# ML estimates for materials that may not exist (not simulated directly)

When a Sc2Ti2MnAu7(111) slab in Fm-3m is calculated with ML-r²SCAN, the specific surface energy is 1.2 J/m2.

When TiPtSn in F-43m is calculated with ML-HSEsol, the ε_s is 22.

When amorphous Zn89Sr11 oxide is calculated with ML-r2SCAN+rVV10 (remark: a learned potential made the glass), the formation energy relative to the pure elements is -1.7 eV per atom.

When C15H10BrFO3S in P-1 is calculated with ML-r2SCAN+rVV10, the conduction-band effective mass is 7 m0.

We ran ML-r²SCAN on a film of CoLa on amorphous SiO2 (remark: a learned potential made the glass; this method failed a lab check) and found that its effective workfunction Φ_eff is 2.9 eV.

When CeOsPN in P4/nmm is calculated with ML-r²SCAN, the shear elastic modulus is 84 GPa.

We ran ML-HSE06 on Si3Ge5BAsO19 in Pnn2 and found that its predicted electronic band gap is 5.2 eV.

We ran ML-r2SCAN+rVV10 with HSE06 band edges on antimony incorporated on the sulfur sublattice in SrAu2S2 in I4_1/amd (in the growth regime where the defect forms most readily) (remark: further charges may be stable) and found that its energy of defect formation with the Fermi level at the gap centre is 2.4 eV.

We ran ML-r²SCAN on a SiHg16Ge16Ir12W3(011) slab in P2_1/m and found that its E_ads(H) from r2SCAN is -0.6 eV.

We ran ML-r²SCAN on MgBe7Ge8As4P12 in P1 (remark: without LO-TO splitting) and found that its top zone-centre optical mode is 569 1/cm.

We ran ML-HSE06 on a GaInP2(114) slab in P-4m2 (from the bulk band edges) and found that its ionization energy is 5.5 eV.

We ran ML-r²SCAN on Ag7SiF12 in R-3 and found that its predicted electronic band gap is 0.0 eV.